- BaNaCo₂BrCl₇ (P1̄): ML-r2SCAN+U+rVV10 mean electron effective mass 24.9 m_e